Rough figures, taken from calculations and perturbed at random

Crystal & Space group & System & Functional & Remark & Result \\
\hline
wurtzite gallium nitride & - & germanium substituting for gallium neighboring lithium substituting for gallium & approximate HSE06 & - & (0/+) level relative to the valence band maximum 0.17 eV \\
corundum alumina & - & Ar$_{i}$ migration, neutral charge state & approximate HSE06 & The lowest form's or the saddle's largest moves, in the smaller cell and then in HSE06, add up to over 0.8 Å, so HSE06's value is less sure & 2D migration barrier in the (0 0 1) plane 0.78 eV \\
monoclinic IGZO & #10 & nitrogen substituting for oxygen neighboring a fluorine interstitial defect, an ordered alloy & approximate HSE06 & N_O–F_i can rearrange into a lower defect; F_i can rearrange into a lower defect & E$_b$ (E$_F$ at the CBM, positive if bound) -0.3 eV \\
m-hafnium oxide & - & titanium substituting for hafnium neighboring a nitrogen interstitial defect & approximate HSE06 & Ti_Hf–N_i can rearrange into a lower defect; N_i can rearrange into a lower defect & E$_b$ (Ti$_{Hf}^{0}$ + N$_{i}^{3+}$ -> (Ti$_{Hf}$–N$_{i}$)$^{3+}$, positive if bound) 1.32 eV \\
rhombohedral lanthanum aluminate & - & fluorine substituting for oxygen neighboring the aluminum vacancy & approximate HSE06 & the host may rearrange around F_O–v_Al(+1) & (2-/+) level relative to the valence band maximum 1.42 eV \\
baddeleyite (zirconia) & - & magnesium substituting for zirconium & approximate HSE06 & the host may rearrange around Mg_Zr(+2); the host may rearrange around Mg_Zr(+1) & (+/2+) level relative to the valence band maximum 0.37 eV \\
bixbyite yttrium oxide & - & H$_{i}$ migration, 1- charge state & approximate r2SCAN & The lowest form's or the saddle's largest moves, in the smaller cell and then in HSE06, add up to over 0.8 Å, so HSE06's value is less sure & migration barrier for 3D diffusion 1.6 eV \\
MoS2 & P63/mmc & Cr migration by the interstitial mechanism, bulk 2H, charge +1, unpaired electrons: 5 & approximate r2SCAN & - & 2D migration barrier in the (0 0 1) plane 0.91 eV \\
ZnSe & F-43m & Cl migration by the vacancy mechanism, zinc-blende, on Se's site, paired with a vacancy of Se, charge +3 & approximate r2SCAN & The guest and the vacancy have formal charges of one sign, so they may repel, and be kept together only by the definition & migration barrier for 3D diffusion 1.23 eV \\
diamond (carbon) & - & substitutional magnesium atom neighboring a substitutional phosphorus atom & approximate HSE06 & - & (-/0) level relative to the valence band maximum 2.88 eV \\
beta-Ga2O3 & C2/m & Sn on Ga's site next to Zn on Ga's site & approximate HSE06 & - & E$_b$ (Sn$_{Ga}^{+}$ + Zn$_{Ga}^{0}$ -> (Sn$_{Ga}$–Zn$_{Ga}$)$^{+}$, positive if bound) -0.03 eV \\
tetragonal strontium titanate & #140 & aluminum substituting for titanium neighboring sodium substituting for strontium & approximate HSE06 & sensitive to the host's soft mode; the perfect host can distort, which the reference lacks; the host may rearrange around Al_Ti–Na_Sr(0) & E$_b$ (Fermi level at the host's own trapped hole's level, positive if bound) 0.57 eV \\
monoclinic ordered Hf$_{0.5}$Zr$_{0.5}$O$_2$ & #7 & fluorine substituting for oxygen neighboring lanthanum substituting for zirconium, an ordered alloy & approximate HSE06 & - & E$_b$ (E$_F$ at midgap, positive if bound) 0.61 eV \\
Rh & Fm-3m & H migration by the interstitial mechanism, fcc & approximate r2SCAN & - & migration barrier for 3D diffusion 0.28 eV \\
zinc-blende gallium phosphide & - & V$_{P}$-mediated Se$_{P}$ diffusion, 2+ charge state & approximate HSE06 & The guest and the vacancy have formal charges of one sign, so they may repel, and be kept together only by the definition; The lowest form's or the saddle's largest moves, in the smaller cell and then in HSE06, add up to over 0.8 Å, so HSE06's value is less sure & migration barrier for 3D diffusion 3.11 eV \\
diamond cubic silicon & #227 & substitutional germanium atom neighboring a substitutional sulfur atom & approximate HSE06 & - & E$_b$ (Ge$_{Si}^{0}$ + S$_{Si}^{+}$ -> (Ge$_{Si}$–S$_{Si}$)$^{+}$, positive if bound) -0.03 eV \\